The reference value for the ML-estimated volume per atom of H₂Na₄O₁₃V₄ is 12.23 Å³/atom.